A fitted model's guesses

According to ML-r2SCAN+U, triclinic Co3LiMg8Mn2O15Y (P1) has a shear modulus of elasticity of 94 GPa.

According to ML-r²SCAN, orthorhombic Pd5Te2V3 (Amm2) has a shear modulus of elasticity of 31.1 GPa.

At the ML-r²SCAN level, cubic Ga16Ir7Lu6 (Fm-3m) shows a shear modulus of elasticity of 55 GPa.

At the ML-r2SCAN+U level, monoclinic Co2O10P3 (P21/m) shows a shear modulus of elasticity of 41.8 GPa.